We used a machine-learned model to estimate what the named method would give for every value below; these are not calculations or measurements. Some random noise has been added.

As for the Ni3Si (Cu3Au type)/Ge(111) heterointerface hosting In on a host lattice site (remark: an idealized interface), the best-site segregation energy with estimated r2SCAN comes out at -0.9 eV.
Estimated HSE06 | Si containing interstitial vanadium attached to a vacancy with two P on neighbouring lattice sites (remark: all defects neutral) | interstitial trapping energy | 2.8 eV
Next is a single Au atom replacing B as a nearest neighbour of an interstitial Fe atom in BAs (F-43m), where estimated HSE06 puts the neutral-pair binding energy (positive when the pair is more stable than its separate neutral parts) at 1.78 eV.
In the case of W at an interstitial site as a nearest neighbour of one Ag atom in an interstitial position in WS2 (P63/mmc), the pair binding energy (energy of the isolated neutral defects minus that of the neutral pair) from estimated HSE06 is about 0.0 eV.
Density functional theory with estimated r2SCAN puts the minimum segregation energy (interface minus semiconductor interior, at the most favourable site) for a single In atom replacing Si at the Os (hcp)/Si(111) interface (remark: an idealized interface) at about -0.9 eV.
For the segregation energy per dopant atom of one O atom in an interstitial position at the buried interface of NiGe-covered Si(110) (remark: an idealized interface), estimated r2SCAN yields -0.45 eV.
For the centre in cuprite Cu2O resulting from the capture of an interstitial Co atom by a vacant Cu site (remark: all defects neutral), we find the estimated HSE06 pairwise binding energy to be 2.9 eV.
We report the estimated HSE06 neutral-pair binding energy for an extra Cu atom between lattice sites and interstitial Fe side by side in zinc-blende GaAs as 0.5 eV.
The segregation energy per atom (most stable interface position minus a position inside the semiconductor) obtained with estimated r2SCAN for the Co interstitial at the YPt2/Si(110) interface (remark: an idealized interface) is -1.49 eV.
The value we adopt for the estimated r2SCAN+rVV10 interfacial work of separation (both surfaces relaxed, impurity retained by the one that binds it more strongly) of RuAl(110) on TaB(111) (CrB structure) with Si at a dose of 6.9e14 cm^-2 where the two meet (remark: this method has passed no lab check, and failed one on pairs that react) is 3.1 J/m2.
The entry for Pd(111)/In2O3(11-20) (corundum structure) with 6.5e14 atoms/cm² of F between film and substrate (remark: this method failed a lab check: a work of adhesion's change between two substrates) records the estimated r2SCAN+rVV10 relaxed separation energy per unit area as 1.7 J/m².
The interface segregation energy (referenced to the dopant inside the semiconductor, negative if the best interface site attracts it) that estimated r2SCAN assigns to interstitial Na at the buried interface of Yb3Ge5-covered Si(111) (remark: an idealized interface) is -0.16 eV.
Going by estimated r2SCAN, the segregation energy (minimum dopant energy over interface sites minus its energy within the semiconductor) for Li on Ge(111) with a single Cr interstitial at the interface (remark: an idealized interface) should be -1.8 eV.
